Estimated by a model fitted to DFT

- cubic LaPb3(100) on rhombohedral Ni3S2(10-11): estimated r2SCAN+rVV10 work per unit area to separate the interface into two free surfaces 1.64 J/m²
- TiSi2(111) (Fddd) on B2 TiRe(111): estimated r2SCAN+rVV10 work per unit area to separate the interface into two free surfaces 5.51 J/m²
- Fm-3m Pt(100) on Pm-3m ScAl3(100): estimated r2SCAN+rVV10 work per unit area to separate the interface into two free surfaces 6.44 J/m²
- L21 Co2MnAl(100) on tetragonal Ca4Sb2O(001): estimated r2SCAN+rVV10 (remark: this method failed a lab check: work of separation) work per unit area to separate the interface into two free surfaces 1.47 J/m²
- Fd-3m ZnAl2O4(100) on P4/nmm BaZrN2(001): estimated r2SCAN+rVV10 work per unit area to separate the interface into two free surfaces 1.97 J/m²
- Fm-3m InTe(100) on Pm-3m ZrRu(100): estimated r2SCAN+rVV10 work per unit area to separate the interface into two free surfaces 2.77 J/m²
- β′-NbRu(111) on orthorhombic GeSe(100): estimated r2SCAN+rVV10 (remark: this method failed a lab check: work of separation) work per unit area to separate the interface into two free surfaces 2.79 J/m²
- tetragonal CaMoO4(001) on orthorhombic SrH2(100): estimated r2SCAN+rVV10 work per unit area to separate the interface into two free surfaces 0.99 J/m²
- tetragonal MoSi2(101) on cubic CoSi2(111): estimated r2SCAN+rVV10 work per unit area to separate the interface into two free surfaces 2.83 J/m²
- cubic Mo3Si(100) on tetragonal BaMoO4(001): estimated r2SCAN+rVV10 (remark: this method failed a lab check: work of separation) work per unit area to separate the interface into two free surfaces 1.1 J/m²
- cubic Si(100) on orthorhombic SiSe2(010): estimated r2SCAN+rVV10 work per unit area to separate the interface into two free surfaces 0.45 J/m²
- orthorhombic TiGe2(111) on trigonal CaZn2As2(10-11): estimated r2SCAN+rVV10 (remark: this method failed a lab check: work of separation) work per unit area to separate the interface into two free surfaces 0.7 J/m²
- hexagonal Ru7B3(11-20) on cubic antiperovskite Ca3PN(110): estimated r2SCAN+rVV10 (remark: this method failed a lab check: work of separation) work per unit area to separate the interface into two free surfaces 2.64 J/m²
- tetragonal MoSi2(101) on orthorhombic Zr3AlN(001): estimated r2SCAN+rVV10 work per unit area to separate the interface into two free surfaces 3.33 J/m²
- cubic LaCd(100) on hexagonal Re(10-10): estimated r2SCAN+rVV10 work per unit area to separate the interface into two free surfaces 3.2 J/m²
- tetragonal TiGa3(001) on orthorhombic Sc2Se3(001): estimated r2SCAN+rVV10 (remark: this method failed a lab check: work of separation) work per unit area to separate the interface into two free surfaces 1.28 J/m²
- cubic LaCd(110) on C15 HfMo2(110): estimated r2SCAN+rVV10 work per unit area to separate the interface into two free surfaces 3.04 J/m²
- hexagonal WC(11-20) on A15 Nb3Au(100): estimated r2SCAN+rVV10 work per unit area to separate the interface into two free surfaces 5.44 J/m²
- trigonal Sm2O2S(0001) on monoclinic Gd3BiO3(001): estimated r2SCAN+rVV10 work per unit area to separate the interface into two free surfaces 1.14 J/m²
- tetragonal TaAs(001) on cubic V3Sn(110): estimated r2SCAN+rVV10 work per unit area to separate the interface into two free surfaces 5.39 J/m²
- ε-Cu15Si4(100) on cubic LaSb(100): estimated r2SCAN+rVV10 work per unit area to separate the interface into two free surfaces 1.67 J/m²
- L12 HfIr3(111) on tetragonal ZrAl3(001): estimated r2SCAN+rVV10 work per unit area to separate the interface into two free surfaces 4.72 J/m²
- Pmmn Cu3Sn(100) on P-3m1 Sb2Te(0001): estimated r2SCAN+rVV10 work per unit area to separate the interface into two free surfaces 0.93 J/m²
- bcc W(111) on cubic LaTe(100): estimated r2SCAN+rVV10 work per unit area to separate the interface into two free surfaces 1.91 J/m²
- tetragonal HfO2(100) on tetragonal Cu2WS4(001): estimated r2SCAN+rVV10 work per unit area to separate the interface into two free surfaces 0.4 J/m²
- B2 TiRe(100) on tetragonal CuInSe2(110): estimated r2SCAN+rVV10 (remark: this method failed a lab check: work of separation) work per unit area to separate the interface into two free surfaces 2.55 J/m²
- CsCl-type HoHg(110) on tetragonal Ni3P(110): estimated r2SCAN+rVV10 work per unit area to separate the interface into two free surfaces 2.69 J/m²
- rock-salt TbAs(100) on fcc Pb(111): estimated r2SCAN+rVV10 work per unit area to separate the interface into two free surfaces 0.74 J/m²
- B2 ErMg(111) on MAX-phase V2GaC(0001): estimated r2SCAN+rVV10 work per unit area to separate the interface into two free surfaces 3.22 J/m²
- cubic PtSn2(111) on fcc Ag(111): estimated r2SCAN+rVV10 work per unit area to separate the interface into two free surfaces 1.46 J/m²
- monoclinic Pt5Se4(001) on orthorhombic InS(010): estimated r2SCAN+rVV10 (remark: this method failed a lab check: work of separation) work per unit area to separate the interface into two free surfaces 0.68 J/m²
- cubic Ir3Ge7(110) on hexagonal CrSi2(10-10): estimated r2SCAN+rVV10 (remark: this method failed a lab check: work of separation) work per unit area to separate the interface into two free surfaces 3.22 J/m²